Crystal & Functional & Remark & Metal gate effective work function [eV] \\
\hline
crystalline IrTc on amorphous Al2O3 with 2 O/nm² between them & ML-r2SCAN & a learned potential made the glass; this method failed a lab check & 5.1 \\
amorphous HfO2 with a crystalline Pt3Tc overlayer, with 7 interfacial O atoms per nm² & ML-r2SCAN & a learned potential made the glass; this method failed a lab check & 6.0 \\
amorphous HfO2 with a NbSr overlayer & ML-r2SCAN & a learned potential made the glass; this method failed a lab check & 3.2 \\
amorphous HfSiO4 with a crystalline WAlN2 overlayer & ML-r2SCAN & a learned potential made the glass; this method failed a lab check & 4.3 \\